Task: estimate the ML-r2SCAN+rVV10 result for CdBi₂ [C2/m].
Answer: imaginary part of the interband dielectric function at 1.25 eV 40.1

Task: estimate the ML-r²SCAN result for Al₅Cu₄P₄O₄Cl₂ [I4/mmm].
Answer: imaginary part of the interband dielectric function at 1.25 eV 1.88

Task: estimate the ML-r²SCAN result for Au₁₂ZnIn₃ [Pmm2].
Answer: imaginary part of the interband dielectric function at 1.25 eV 14.3

Q: What does ML-r²SCAN give for Ag₄Zn₅Mg₂ [P2/m]?
A: The imaginary part of the interband dielectric function at 1.25 eV is 35.4.

Task: estimate the ML-r²SCAN result for Zr2Ni3CuTe2 [P3m1].
Answer: imaginary part of the interband dielectric function at 1.25 eV 15.7

Q: What does ML-r2SCAN+rVV10 give for Sr₃Cr₂Zn₂Sb₄ [P3̄m1]?
A: The imaginary part of the interband dielectric function at 1.25 eV is 3.09.

Task: estimate the ML-r²SCAN result for Y2MgCo4Ga3 [P-4m2].
Answer: imaginary part of the interband dielectric function at 1.25 eV 31.6

Q: What does ML-r²SCAN give for CrPt₂Zn [I4/mmm]?
A: The imaginary part of the interband dielectric function at 1.25 eV is 38.2.

Task: estimate the ML-r²SCAN result for Au₆InGe [C2].
Answer: imaginary part of the interband dielectric function at 1.25 eV 44.7

Task: estimate the ML-r²SCAN result for MgHf₃C₂ [R3̄m].
Answer: imaginary part of the interband dielectric function at 1.25 eV 21.5

Task: estimate the ML-r²SCAN result for Si₃Pt₂In₂ [C2/m].
Answer: imaginary part of the interband dielectric function at 1.25 eV 26.5

Task: estimate the ML-r²SCAN result for Ba₆AlGa₃Si₂Au₆ [P1̄].
Answer: imaginary part of the interband dielectric function at 1.25 eV 21.2

Q: What does ML-r²SCAN give for Hf₂AlSiNiPd [R3̄]?
A: The imaginary part of the interband dielectric function at 1.25 eV is 25.9.

Q: What does ML-r²SCAN give for Y₆RhAu₅ [Immm]?
A: The imaginary part of the interband dielectric function at 1.25 eV is 9.6.

Q: What does ML-r²SCAN give for SrPt₄Zn₂Al [R3̄m]?
A: The imaginary part of the interband dielectric function at 1.25 eV is 26.2.

Q: What does ML-r²SCAN give for La₂CaAl₂Si₂ [Immm]?
A: The imaginary part of the interband dielectric function at 1.25 eV is 18.8.

Q: What does ML-r²SCAN give for Ti₅Nb₂MoPt₆ [Pmm2]?
A: The imaginary part of the interband dielectric function at 1.25 eV is 41.1.

Q: What does ML-r²SCAN give for Mg₂Zr₃AlZn₆Co₁₃ [R3̄m]?
A: The imaginary part of the interband dielectric function at 1.25 eV is 32.1.

Q: What does ML-r²SCAN give for Sr₂Pt₄InGa₃ [P4̄m2]?
A: The imaginary part of the interband dielectric function at 1.25 eV is 25.9.

Q: What does ML-r²SCAN give for PtAuSi₄ [P4/mmm]?
A: The imaginary part of the interband dielectric function at 1.25 eV is 18.2.

Task: estimate the ML-r²SCAN result for Zr₁₂Ti₃Fe₃Ni₂Ge₂ [I4̄3m].
Answer: imaginary part of the interband dielectric function at 1.25 eV 37.7

Task: estimate the ML-r²SCAN result for Fe₃PbGe [R3̄m].
Answer: imaginary part of the interband dielectric function at 1.25 eV 29.4

Q: What does ML-r²SCAN give for Sc6PdPt2 [P-62m]?
A: The imaginary part of the interband dielectric function at 1.25 eV is 29.0.

Q: What does ML-r²SCAN give for Mg35Al11Ga29 [Pn-3]?
A: The imaginary part of the interband dielectric function at 1.25 eV is 58.2.

Q: What does ML-r²SCAN give for B₄Ag₃Au [I4/mmm]?
A: The imaginary part of the interband dielectric function at 1.25 eV is 24.4.

Task: estimate the ML-r²SCAN result for Ni₄In₃Ta₂ [C2/m].
Answer: imaginary part of the interband dielectric function at 1.25 eV 27.9

Task: estimate the ML-r²SCAN result for TaNbRu2 [P4/mmm].
Answer: imaginary part of the interband dielectric function at 1.25 eV 23.4

Q: What does ML-r²SCAN give for Ba₂Mn₄Pb₃Ga [P4̄m2]?
A: The imaginary part of the interband dielectric function at 1.25 eV is 19.3.

Q: What does ML-r²SCAN give for Rh₅Ir₆Au [Immm]?
A: The imaginary part of the interband dielectric function at 1.25 eV is 64.

Task: estimate the ML-r²SCAN result for Ba₂MgGa₃ [Imm2].
Answer: imaginary part of the interband dielectric function at 1.25 eV 20.5

Q: What does ML-r2SCAN+rVV10 give for Ba₄ZnSc [P4/mmm]?
A: The imaginary part of the interband dielectric function at 1.25 eV is 20.6.

Q: What does ML-r²SCAN give for LaPd₂Sn [Pnma]?
A: The imaginary part of the interband dielectric function at 1.25 eV is 26.9.